La12YMg4Ni3Ge2 (P63/mmc)
functional: ML-r²SCAN
room-temperature resistivity: 260 μΩ·cm

CuZn(110) on YVO4(100) (zircon structure)
functional: ML-r²SCAN+rVV10
remark: this method failed a lab check
reversible work per unit area to separate the interface into two free surfaces: 0.61 J/m2

Be$_3$Zn$_3$Te$_3$Se$_2$S (P3m1), $\mathrm{H_{i}}$ defect
functional: an ML model of the study of a defect (r²SCAN, against HSE06's band edges)
remark: further charges may be stable
defect formation energy E$_f$ (E$_F$ at midgap, most favorable chemical potentials): 1.35 eV

RbTl$_3$W$_2$F$_{12}$ (I4/mmm)
functional: ML-r²SCAN
formation energy per atom: -2.56 eV atom⁻¹

KNaRhF$_6$ (P312), (0001) slab, from the bulk band edges
functional: ML-HSE
ionization energy: 7.29 eV

BaSc$_2$Pd$_4$Ge$_4$ (Immm)
functional: ML-r²SCAN
predicted E$_g$: 0.00 eV

Y$_6$CdTl$_5$ (Cmmm), (132) slab
functional: ML-r²SCAN
work function: 3.69 eV

Zr$_3$PbC$_2$ (R3m)
functional: ML-r²SCAN
remark: without LO-TO splitting
highest phonon wavenumber at q = 0 (without LO–TO splitting): 583 1/cm